## PaOsBr8O [C2/c]
ML-r2SCAN+rVV10 results
formation energy: -1.04 eV per atom